Compound, Space group, Functional, Largest shear piezoelectric strain coefficient [pC/N]
CaMg2Sc2N4, "R3m, no. 160", ML-r2SCAN, 12.5
Cu3Ga3SiSe8, "P-4, no. 81", ML-r2SCAN, 1.50
BaTi7N10, "Pc, no. 7", ML-r2SCAN, 15.0
MgCaTe2, "P-4m2, no. 115", ML-r2SCAN+rVV10 and r2SCAN, 27.0
Li13I17, "C2, no. 5", ML-r2SCAN, 16.9
SrMgO2, P3121, ML-r2SCAN, 25.7
ScGaAlP3, "Imm2, no. 44", ML-r2SCAN+rVV10 and r2SCAN, 3.8
ScGa3N4, "P-43m, no. 215", ML-r2SCAN, 4.9
BaAg2TiSe3Te, "P1, no. 1", ML-r2SCAN+rVV10 and r2SCAN, 29.9
TaF4, Fdd2, ML-PBEsol+U, 9.6
ZnIn2Se2S2, C2, ML-r2SCAN+rVV10 and r2SCAN, 10.1
Sr2MgSe2, "Cmc21, no. 36", ML-r2SCAN+rVV10 and r2SCAN, 19.1
ZnCrMn(VO4)3, R3c, ML-r2SCAN+U and HSE06, 3.9
SbV2NbO6, "R3, no. 146", ML-r2SCAN+U and HSE06, 35
InGaAlP3, "Imm2, no. 44", ML-r2SCAN+rVV10 and r2SCAN, 0.89
Mg2AlSbO6, R3, ML-r2SCAN, 3.07
YPtSb, "F-43m, no. 216", ML-r2SCAN, 6.3
ScH2PO3, Pna21, ML-r2SCAN, 7.4
Na5Ho4Si4O16F, "I-4, no. 82", ML-r2SCAN, 6.0
BaTaAsO6, "P312, no. 149", ML-r2SCAN, 7.5
Cr2MoSe2S4, "P63mc, no. 186", ML-r2SCAN+rVV10 and r2SCAN, 2.47
Ag2CdSiS4, "I-42m, no. 121", ML-r2SCAN, 16.7
MgHgS2, "I-42d, no. 122", ML-r2SCAN+rVV10 and r2SCAN, 17.5